ML estimates for materials that may not exist (not simulated directly):

SrMg2P2 [P63/mmc], (20-21) surface by ML-RPBE -> H adsorption energy (RPBE) 0.72 eV
U6Ta5CoGePb3 [P63/mcm], (10-10) surface by an ML model of the study of adsorption in HSE06 (starting from r²SCAN's structures) -> CO adsorption energy (HSE06) -2.55 eV